Estimates, from a fitted model

For each compound: ML-estimated melting point [K]; ML-estimated incompressibility [gigapascals]; ML-estimated thermal conductivity k [W/m·K]; ML-estimated Young's modulus [gigapascals]
LaCuP₂Se₆ (P3̄1c, No. 163) | 1099, 34.1, 1.68, 39.2
K3SeH (Pm-3m) | 902, 19.3, 1.67, 28.8
Cl₄CuLi₂ | 648, 25.9, 1.48, 29.9
NaRbO | 960, 35.5, 1.65, 40.0
Bi₂Rh₃O₂ (C2/m, No. 12) | 1305, 125, 8.0, 104
SrIn (Cmcm, No. 63) | 1098, 29.0, 13.9, 41.4
TbBi(AsSe3)2 | 1030, 43.9, 0.65, 50
CeSiPd₃ | 1462, 108, 7.0, 115
ErZr₂Fe₂Cl₁₅ | 751, 16.5, 0.86, 25.0
BiLaPd | 1548, 76, 1.71, 87
La₂EuO₄ | 2165, 98, 2.03, 122
Ti₀.₉₇V₀.₀₃Au₂ (I4/mmm, No. 139) | 1647, 159, 3.72, 141
Ho26In9Os8 | 1503, 79, 1.41, 98
Sn₀.₈₃V₀.₀₃₈₈Bi₀.₁₁₆₂S₂ | 1011, 31.6, 1.48, 45.6
CFN | 194, 5.9, 4.28, 9.7
Eu₂Sr₂O₅ | 2176, 106, 2.90, 138
In₃N₄ | 1413, 144, 21.2, 162
PrScCu₃W₃O₁₅ | 1625, 117, 2.08, 137
Mn₃Fe₂Sn₄ | 1143, 65, 6.1, 123
HfAg2 | 1557, 122, 29.9, 128
MnF₄ | 527, 19.3, 2.69, 42.2
CsEuI3 | 933, 14.0, 0.66, 17.2
In₂PbAu₂O₇ | 1312, 131, 2.72, 122
NiGeTe | 1109, 91, 9.1, 118